Predictions of a model fitted to DFT for known or invented materials (not simulated directly)

Calculations on C$_5$H$_7$Br$_3$O (space group P2$_1$/c, monoclinic) with ML-r2SCAN+rVV10 yield an electron effective mass m* of 4.0 m₀.

With ML-r2SCAN+rVV10, we obtain for YSr$_5$NaPSe$_2$Cl$_7$ (space group P3m1, trigonal) an electron effective mass m* of 0.70 m₀.

With ML-r2SCAN meta-GGA, we obtain for Mg$_3$PmAs$_3$ (space group Pnma, orthorhombic) an electron effective mass m* of 0.43 m₀.

Calculations on C$_{11}$H$_8$Cl$_2$F$_2$O$_2$ (space group P$\bar{1}$, triclinic) with ML-r2SCAN+rVV10 yield an electron effective mass m* of 7.0 m₀.

Calculations on SnHfGeS$_4$ (space group Pnma, orthorhombic) with ML-r2SCAN+rVV10 yield an electron effective mass m* of 0.66 m₀.

Calculations on SnVO3(PO4) (space group P-1) with ML-r2SCAN+rVV10 yield an electron effective mass m* of 7.5 m₀.

With ML-HSE06 with spin-orbit coupling where it matters, over all directions, we obtain for Tl3AlO6 (space group R-3) an electron effective mass m* of 0.191 m₀.

Calculations on Ba2Sc2IF11 (space group P1) with ML-r2SCAN+rVV10 yield an electron effective mass m* of 8.9 m₀.

With ML-r2SCAN+rVV10, we obtain for HoB$_3$O$_6$ (space group R$\bar{3}$, rhombohedral) an electron effective mass m* of 0.78 m₀.

With ML-r2SCAN meta-GGA, we obtain for NbK$_3$F$_8$ (space group I$\bar{4}$2m, tetragonal) an electron effective mass m* of 18.2 m₀.

Calculations on C$_{12}$H$_{12}$N$_4$O$_3$ (space group P$\bar{1}$, triclinic) with ML-r2SCAN+rVV10 yield an electron effective mass m* of 7.6 m₀.

Calculations on Ca2CrVO6 (space group P21/c) with ML-r2SCAN+U yield an electron effective mass m* of 1.21 m₀.

Calculations on C13H11Br2PO3S2 (space group P-1) with ML-r2SCAN+rVV10 yield an electron effective mass m* of 6.6 m₀.

Calculations on PdAg$_{24}$S$_7$Br$_8$ (space group P$\bar{1}$, triclinic) with ML-r2SCAN+rVV10 yield an electron effective mass m* of 0.44 m₀.

With ML-r2SCAN meta-GGA, we obtain for InMoO4F (space group I41/a) an electron effective mass m* of 2.46 m₀.

Calculations on BiCr3(BO3)4 (space group R32) with ML-r2SCAN+U yield an electron effective mass m* of 2.8 m₀.

With ML-r2SCAN meta-GGA, we obtain for Eu2HoTaO6 (space group P21/c) an electron effective mass m* of 1.06 m₀.

Calculations on LaAl2I9Cl2 (space group P1) with ML-r2SCAN+rVV10 yield an electron effective mass m* of 5.1 m₀.

Calculations on HfSr$_2$SiO$_6$ (space group Fm$\bar{3}$m, cubic) with ML-r2SCAN, without spin-orbit coupling, over all directions yield an electron effective mass m* of 0.78 m₀.

With ML-r2SCAN+U, we obtain for AgCr$_8$Li$_7$Na$_8$O$_{32}$ (space group I$\bar{4}$m2, tetragonal) an electron effective mass m* of 10.8 m₀.

With ML-r2SCAN+rVV10, we obtain for Zn$_2$TeS (space group P$\bar{6}$2m, hexagonal) an electron effective mass m* of 0.172 m₀.

Calculations on C$_2$H$_6$AtCuN$_7$ (space group P2$_1$/c, monoclinic) with ML-r2SCAN+rVV10 yield an electron effective mass m* of 17.3 m₀.

With ML-r2SCAN meta-GGA, we obtain for MoNa$_2$F$_8$ (space group P1, triclinic) an electron effective mass m* of 19.9 m₀.

With ML-r2SCAN+rVV10, we obtain for C$_{14}$H$_{14}$Br$_2$O$_2$S (space group P$\bar{1}$, triclinic) an electron effective mass m* of 6.4 m₀.

Calculations on calcium tellurite (space group P2$_1$/c, monoclinic) with ML-r2SCAN meta-GGA yield an electron effective mass m* of 1.69 m₀.

Calculations on FrCs₂KPo₂Cl₁₂ (space group #14) with ML-r2SCAN+rVV10 yield an electron effective mass m* of 1.72 m₀.

With ML-r2SCAN meta-GGA, we obtain for scandium oxyorthosilicate (space group I4$_1$/amd, tetragonal) an electron effective mass m* of 1.05 m₀.

With ML-r2SCAN meta-GGA, we obtain for Al1 H1 O5 S1 (space group No. 14) an electron effective mass m* of 0.52 m₀.

With ML-r2SCAN meta-GGA, we obtain for K2Au(IO3)5 (space group Cmc21) an electron effective mass m* of 3.9 m₀.

Calculations on RbHg(ClO3)Br2 (space group P63/mmc) with ML-r2SCAN+rVV10 yield an electron effective mass m* of 1.27 m₀.

With ML-r2SCAN meta-GGA, we obtain for La$_3$NSe$_3$ (space group Pnma, orthorhombic) an electron effective mass m* of 0.63 m₀.

Calculations on V$_2$Eu$_2$BaO$_8$ (space group R$\bar{3}$m, rhombohedral) with ML-r2SCAN meta-GGA yield an electron effective mass m* of 2.33 m₀.